Estimates, from a fitted model

Columns: ML-estimated polycrystalline bulk modulus [GPa]; ML-estimated melting point [kelvin]
Cd₂O, 71 1000
Ho₂EuS₄, 73 1900
MgP2, 51 1300
ordered GeTe₀.₂₅S₀.₇₅, 37.5 840
Fe₃BaHS₅, 42.8 1200
Sc₂Se, 79 2100
Mn0.25Pt0.75Ti2S6, 46.5 1200
Zn0.97Be0.03Te, 51 1500
Ca₁.₆₇Mg₀.₉₈₇Fe₀.₀₁Mn₀.₀₀₂C₁.₃₃₁O₆, 96 1500
hafnium pyrophosphate, 100 1900
Ti3In, 106 1700
V₂Nd₃TiH₃O₁₀, 126 1600
hexagonal Mn₈TaZr₃ [P6₃/mmc, #194], 149 1800
Nb₀.₃₂Mo₀.₆₈, 248 2600
Al₂CaGd₂O₇, 179 2100
K₁.₃₂Na₀.₆₈MgC₂O₆, 56 1000
Ni₄Ir, 221 1700
NaSrF₃, 55 1300
Ba₄SrGeIr₂O₁₁, 105 1800
Mo₂Sm₃As₃O₁₅, 89 1300
ZrOTe, 44.9 1800
MoTa₂O₈, 106 1700
InNd₃B, 56 1300
SrCoF4, 68 1300
Nb2Pd4O9, 153 1600
Cd₃Ce₃La, 37.7 1000
Ga₅La₃, 66 1600
Sr7PrCr2Si4N13, 114 1900
Si₀.₂₅Ge₀.₇₅C₁.₀₁₇B₀.₀₁₅, 193 1900
NdScSi3O9, 138 1800
YbCoSi₄N₇, 187 2200
CoHoGe₃, 105 1300